crystal & functional & remark & zero-frequency dielectric constant \\
\hline
non-crystalline SnO$_{2}$-ZnO-In$_{2}$O$_{3}$ (molar ratio 54.9:30.9:14.3) & ML-r2SCAN meta-GGA & a learned potential made the glass & 15.1 \\
non-crystalline Si$_{0.89}$Hf$_{0.11}$O$_{0.62}$N$_{0.92}$ & ML-r2SCAN meta-GGA & a learned potential made the glass & 8.1 \\
non-crystalline Y$_{0.61}$Hf$_{0.21}$Mg$_{0.18}$O$_{1.1}$N$_{0.28}$ & ML-r2SCAN meta-GGA & a learned potential made the glass & 19.2 \\
amorphous Te73In20Ba7 oxide & ML-r2SCAN meta-GGA & a learned potential made the glass & 18.7 \\
amorphous Zr73Fe19Sn8 oxide & ML-r2SCAN meta-GGA & a learned potential made the glass & 21.7 \\
amorphous La49Mg26Cu25 oxynitride with 25% N & ML-r2SCAN meta-GGA & a learned potential made the glass & 21.9 \\
amorphous Si57Pd29K14 oxide & ML-r2SCAN meta-GGA & a learned potential made the glass & 6.70 \\
amorphous La62Mo38 at 3.317 g/cm³ & ML-r2SCAN meta-GGA & a learned potential made the glass & 17.2 \\
non-crystalline Ir$_{37}$Sb$_{27}$Se$_{36}$ (at.%) & ML-r2SCAN meta-GGA & a learned potential made the glass & 19.3 \\
non-crystalline Nb$_{2}$O$_{5}$–In$_{2}$O$_{3}$ (65 mol% Nb$_{2}$O$_{5}$, 35 mol% In$_{2}$O$_{3}$) & ML-r2SCAN meta-GGA & a learned potential made the glass & 20.3 \\
amorphous Al48La39Hf13 oxide & ML-r2SCAN meta-GGA & a learned potential made the glass & 16.6 \\
non-crystalline Ge$_{10}$Sb$_{6}$Se$_{84}$ (at.%) & ML-r2SCAN meta-GGA & a learned potential made the glass & 9.8 \\